Estimated by a model fitted to DFT

Within ML-predicted r2SCAN+rVV10, rhombohedral Bi (0001) on top of cubic ZnS (110) (remark: this method failed a lab check: work of separation) is found to have a work of separation of 0.33 J/m². Within ML-predicted r2SCAN+rVV10, cubic YPt2 (100) on top of cubic YbHg (110) is found to have a work of separation of 2.69 J/m². Within ML-predicted r2SCAN+rVV10, Pm-3m HfIr3(100) on Fd-3m YIr2(100) is found to have a work of separation of 5.05 J/m². Within ML-predicted r2SCAN+rVV10, Hf(0001) on ZrSi(111) (FeB structure) (remark: this method has passed no lab check, and failed one on pairs that react) is found to have a work of separation of 3.45 J/m². Within ML-predicted r2SCAN+rVV10, cubic YZn (100) on top of cubic SrCl2 (110) (remark: this method failed a lab check: work of separation) is found to have a work of separation of 0.7 J/m². orthorhombic Bi2Al4O9 (100) on top of orthorhombic LaInO3 (100) was studied in ML-predicted r2SCAN+rVV10, where its work of separation equals 0.61 J/m². cubic Fe (110) on top of monoclinic ZrMo2O8 (20-1) was studied in ML-predicted r2SCAN+rVV10 (remark: this method failed a lab check: work of separation), where its work of separation equals 2 J/m². Within ML-predicted r2SCAN+rVV10, tetragonal NbAs (001) on top of rhombohedral Al2O3 (01-12) (remark: this method failed a lab check: work of separation) is found to have a work of separation of 2.36 J/m².